Crystal  Symmetry  Theory  Result
CuGd2O7Te  Cm  ML-HSE06, on the structure from r2SCAN  optical dielectric constant 4.01
BaMo2O2(P2O7)2  P21/c  ML-r2SCAN+U and HSE06  optical dielectric constant 2.99
Ta2Sn3Pd2O14  Cmm2  ML-r2SCAN  optical dielectric constant 6.42
Cs2IO6Rb3  C2/m  ML-HSE06  optical dielectric constant 2.88
Ga3O25Ti5Tl2V3  P2_1  ML-HSE06  optical dielectric constant 4.63
F8Ga3  C2/m  ML-r2SCAN  optical dielectric constant 2.33
SrC2  P2  ML-r2SCAN  r2SCAN electronic dielectric constant 4.60
Al15O24W  R32  ML-r2SCAN  r2SCAN electronic dielectric constant 3.34
Cl5FrPb2  I4/mcm  ML-r2SCAN and r2SCAN+rVV10  optical dielectric constant 3.87
RhSbTh  F-43m  ML-HSE06  optical dielectric constant 16.6
Y2O2(SeO3)  P1  ML-HSE06, on the structure from r2SCAN+rVV10  high-frequency dielectric constant (HSE06) 3.49
H2ORa2  Ibam  ML-HSEsol  optical dielectric constant 3.65
double perovskite Ca2NiO6W  -  ML-HSE06  optical dielectric constant 4.34
Ga6Mg3Se4Te8  P2/m  ML-HSE06  optical dielectric constant 6.94
LiO8Ta3  Ibam  ML-r2SCAN  optical dielectric constant 5.20
NiTe2Zn  I-42d  ML-r2SCANh  optical dielectric constant 10.1